Crystal & Theory & Remark & Result \\
\hline
a-Zr₀.₇La₀.₃O₁.₈₅/InGaAs₂ & ML-r²SCAN with hybrid band edges & a learned potential made the glass; this method failed a lab check & conduction band offset Ec(Zr₀.₇La₀.₃O₁.₈₅) − Ec(InGaAs₂) 2.6 eV \\
a-La₀.₉Ga₀.₁O₁.₅/Si & ML-r²SCAN with hybrid band edges & a learned potential made the glass; this method failed a lab check & conduction band offset Ec(La₀.₉Ga₀.₁O₁.₅) − Ec(Si) 1.8 eV \\
a-Ca₀.₆Al₀.₄O₁.₂/GaN & ML-r²SCAN with hybrid band edges & a learned potential made the glass; this method failed a lab check & conduction band offset Ec(Ca₀.₆Al₀.₄O₁.₂) − Ec(GaN) 1.7 eV \\
amorphous GaBO3 on monolayer WS2 & ML-r²SCAN with hybrid band edges & a learned potential made the glass; this method failed a lab check & conduction band offset Ec(GaBO₃) − Ec(WS₂) 0.9 eV \\
a-N₀.₉Hf₀.₁O₂.₄₅/Si & ML-r²SCAN with hybrid band edges & a learned potential made the glass; this method failed a lab check & conduction band offset Ec(N₀.₉Hf₀.₁O₂.₄₅) − Ec(Si) 1.9 eV \\
a-Ho₀.₉Hf₀.₁O₁.₁₃N₀.₂₈/GaN & ML-r²SCAN with hybrid band edges & a learned potential made the glass; this method failed a lab check; 4f levels left out & conduction band offset Ec(Ho₀.₉Hf₀.₁O₁.₁₃N₀.₂₈) − Ec(GaN) 1.1 eV \\
a-Al₀.₉Ge₀.₁O₁.₅₅/1L WS₂ & ML-r²SCAN with hybrid band edges & a learned potential made the glass; this method failed a lab check & conduction band offset Ec(Al₀.₉Ge₀.₁O₁.₅₅) − Ec(WS₂) 1.5 eV \\
a-Ga₂O₃/InGaAs₂ & ML-r²SCAN with hybrid band edges & a learned potential made the glass; this method failed a lab check & conduction band offset Ec(Ga₂O₃) − Ec(InGaAs₂) 0.7 eV \\
a-Zr₀.₆La₀.₄O₁.₂/Si & ML-r²SCAN with hybrid band edges, after melting in r²SCAN & this method failed a lab check & conduction band offset Ec(Zr₀.₆La₀.₄O₁.₂) − Ec(Si) 1.5 eV \\
a-Sc₂O₃/InGaAs₂ & ML-r²SCAN with hybrid band edges, after melting in r²SCAN & this method failed a lab check & conduction band offset Ec(Sc₂O₃) − Ec(InGaAs₂) 2.7 eV \\
amorphous Hf0.6Sr0.4O1.6 on GaN & ML-r²SCAN with hybrid band edges & a learned potential made the glass; this method failed a lab check & conduction band offset Ec(Hf₀.₆Sr₀.₄O₁.₆) − Ec(GaN) 1.9 eV \\
a-Ga₀.₅Zr₀.₅O₁.₅N₀.₁₇/GaN & ML-r²SCAN with hybrid band edges & a learned potential made the glass; this method failed a lab check & conduction band offset Ec(Ga₀.₅Zr₀.₅O₁.₅N₀.₁₇) − Ec(GaN) 1.2 eV \\
a-In₀.₆Ta₀.₄O₁.₉/1L WSe₂ & ML-r²SCAN with hybrid band edges & a learned potential made the glass; this method failed a lab check & conduction band offset Ec(In₀.₆Ta₀.₄O₁.₉) − Ec(WSe₂) -0.5 eV \\
a-Y₀.₆Zr₀.₄O₁.₇/GaAs & ML-r²SCAN with hybrid band edges & a learned potential made the glass; this method failed a lab check & conduction band offset Ec(Y₀.₆Zr₀.₄O₁.₇) − Ec(GaAs) 1.8 eV \\
a-Al₀.₇In₀.₃O₀.₉₁N₀.₃₉/GaN & ML-r²SCAN with hybrid band edges & a learned potential made the glass; this method failed a lab check & conduction band offset Ec(Al₀.₇In₀.₃O₀.₉₁N₀.₃₉) − Ec(GaN) 0.0 eV \\
a-Si₀.₆Nd₀.₄O₁.₈/SiGe₃ & ML-r²SCAN with hybrid band edges & a learned potential made the glass; this method failed a lab check; 4f levels left out & conduction band offset Ec(Si₀.₆Nd₀.₄O₁.₈) − Ec(SiGe₃) 3.2 eV \\